ML estimates for known or invented materials (not simulated directly):

At the ML-r2SCAN level, Y3Pd2Cu4 [#12] shows an energy of the lowest plasmon mode of 11.7 eV.
At the ML-DD-RSH-CAM level, I on O's site in Ba4AgAuO6 [Cmcm] (remark: further charges may be stable) shows a (0/+1) level's depth below the conduction band minimum of 1.49 eV.
At the ML-r²SCAN+rVV10 level, La4ReBr5 [#148] shows an Im(ε) at 633 nm of 4.3.
According to ML-r2SCAN, RbSrI3 [#4] has a Young modulus of 12.4 GPa.
At the ML-r2SCAN level, Ca2Cu2In [#15] shows a spin-orbit-corrected formation energy per atom of -0.29 eV atom⁻¹.
At the ML-r²SCAN+rVV10 level, YGa2In3Se6 [C2/m] shows a specific heat at constant volume at 298 K of 0.278 kJ/(kg K).
According to ML-r2SCAN, Ho2O2Se [#164] has a mean LO phonon frequency ω_LO of 51.6 meV.
According to ML-r2SCAN, NiCuGe2 [#26] has an interband ε_2 at 1.25 eV of 35.4.